Calculated results with some random noise added

Task: estimate the approximate HSE06 result for the N interstitial as a nearest neighbour of one N atom in an interstitial position in monoclinic HfO2 (remark: the host may rearrange around N_i–N_i(-4); N_i–N_i(-4) may not be converged).
Answer: -2/-4 level below the conduction band minimum 1.66 eV

Task: estimate the approximate HSE06 result for a vacancy of O next to interstitial H in alpha-Al2O3.
Answer: binding energy of the complex formed via v_O(-2) + H_i(-1) → v_O–H_i(-3) 0.22 eV

Task: estimate the approximate HSE06 result for Si on the Ga site paired with substitutional Te on the As sublattice in zinc-blende GaAs in F-43m.
Answer: binding energy at E_F = the valence band's top -0.76 eV

Q: What does approximate HSE06 give for the Al_Si-Fe_i pair in diamond cubic Si in Fd-3m (remark: at or just beyond a band edge in HSE06)?
A: The depth of the 0/-1 level below the CBM is 0.39 eV.